compound	symmetry	system	method	remark	result
Pt(111) on LiTaO3(10−10) (lithium niobate structure)	-	-	ML-r2SCAN+rVV10 with HSE06 band edges	-	n-type barrier height 2.3 eV
bismuth antimonide(01-15)	R3m, No. 160	-	ML-r²SCAN	-	surface energy γ 0.4 J m⁻²
CaAlSn5	R-3m	(0001) surface	ML-r²SCAN	-	work function 4.2 eV
Pd5Pb	R-3m	-	ML-r²SCAN	-	heat of formation -0.2 eV per atom
RbScP2S6	Fdd2, No. 43	S_i center, at the defect's most favorable μ limit	ML-r2SCAN with HSE06 band edges	further charges may be stable	energy of defect formation with the Fermi level at the gap centre 0.8 eV
FePt2Al7 intermetallic	P4/mnc, No. 128	(113) slab	ML-r²SCAN	-	surface energy γ 1.6 J m⁻²
AlAs(100)/MgF2(100)	-	-	ML-r2SCAN+rVV10 with HSE06 band edges	-	hole barrier from the film into the substrate 6.6 eV
amorphous SiO2/HfO2 with an oxide layer of 75% Dy and 25% Sm	-	-	ML-r²SCAN	a learned potential made the glass; this method failed a lab check; the HfO2 is largely crystalline	threshold voltage shift ΔVth -0.41 V
Nb3Tl on a-HfO2	-	-	ML-r²SCAN	a learned potential made the glass	work of separation with slabs frozen at the interface geometry 1.3 J m⁻²
Ti6F2O	C2/m, No. 12	-	ML-r²SCAN	-	ħω_p 2.6 eV
zirconium indium boride Zr3In2B4	P-3m1, No. 164	(01-12) slab	ML-r²SCAN	-	surface energy γ 1.7 J m⁻²
indium aluminum nitride InAl4N5	R3m, No. 160	(11-20) slab	ML-r2SCAN+rVV10	-	valence band maximum below the vacuum level 5.4 eV
a-Ge7Ga8S68Se17	-	-	an ML model of a learned potential	-	ρ_mass 2.7 g/cm3
InGeSiP(010)	Pmc21, No. 26	-	ML-r2SCAN+rVV10	-	surface energy γ 0.9 J m⁻²
Zr(0001) on La-ended La2SiO5(010)	-	-	ML-r2SCAN+rVV10 with HSE06 band edges	-	n-type barrier height 1.5 eV
cadmium yttrium sulfide CdY2S4	Fd-3m, No. 227	single Cd ↔ Y site swap, charge: 0	ML-r²SCAN	-	antisite pair formation energy (nearby sites) 1.3 eV